Values estimated by a neural network (not simulated directly).

According to ML-r2SCAN, Au3La2Si [R-3m] has a solar absorptance of an opaque sample of 38.9 %.

According to ML-r2SCAN, ZnRhMn2 [I-4m2] has a solar absorptance of an opaque sample of 42.1 %.

At the ML-r2SCAN level, MnCu2Mg3Y3 [P-62m] shows a solar absorptance of an opaque sample of 36.5 %.

According to ML-r2SCAN, Au4Rh3PtGa4 [P42/mcm] has a solar absorptance of an opaque sample of 38.6 %.

According to ML-r2SCAN, GaIn4Mg2Ba [R-3m] has a solar absorptance of an opaque sample of 24.4 %.

At the ML-r2SCAN level, CuRh4Y3 [P4/mmm] shows a solar absorptance of an opaque sample of 42.5 %.

According to ML-r2SCAN, Pd7MgSe2 [I4/mmm] has a solar absorptance of an opaque sample of 38.6 %.

At the ML-r2SCAN level, CuPt5As2 [Immm] shows a solar absorptance of an opaque sample of 39.7 %.

At the ML-r2SCAN level, BaMg3H2 [Cmmm] shows a solar absorptance of an opaque sample of 46.4 %.

According to ML-r2SCAN+rVV10, Bi4In6Ba [F-43m] has a solar absorptance of an opaque sample of 31.1 %.

At the ML-r2SCAN level, Sc2PdTe4 [C2/m] shows a solar absorptance of an opaque sample of 57.6 %.

According to ML-r2SCAN, Ag4Ta5 [P63/mcm] has a solar absorptance of an opaque sample of 37.2 %.

According to ML-r2SCAN, Ga3CaSr [P-3m1] has a solar absorptance of an opaque sample of 47.3 %.

At the ML-r2SCAN+rVV10 level, Sn2AgTe3As2 [Amm2] shows a solar absorptance of an opaque sample of 34.3 %.

According to ML-r2SCAN, Hf2In [I4/mmm] has a solar absorptance of an opaque sample of 45.5 %.

At the ML-r2SCAN level, Ag7Pd2Sc3 [R-3m] shows a solar absorptance of an opaque sample of 35.7 %.

According to ML-r2SCAN+rVV10, Sr4Ba2B3NO2 [Cmcm] has a solar absorptance of an opaque sample of 65.7 %.

At the ML-r2SCAN level, Sn2GaMgSr [I-4m2] shows a solar absorptance of an opaque sample of 43.3 %.

At the ML-r2SCAN level, Ca10Y5Ag6Ge3 [P1] shows a solar absorptance of an opaque sample of 44.4 %.

According to ML-r2SCAN, Ga2Sb2PdRhAu7 [P-4m2] has a solar absorptance of an opaque sample of 31.3 %.

According to ML-r2SCAN, Ba4Co21Sc5 [P6/mmm] has a solar absorptance of an opaque sample of 40.5 %.

At the ML-r2SCAN level, In3Ti4 [P6/mmm] shows a solar absorptance of an opaque sample of 43.5 %.

At the ML-r2SCAN level, Pd3Cu2Zn [I-43m] shows a solar absorptance of an opaque sample of 36.3 %.

At the ML-r2SCAN level, Cu4OIr4 [I4/mmm] shows a solar absorptance of an opaque sample of 32.4 %.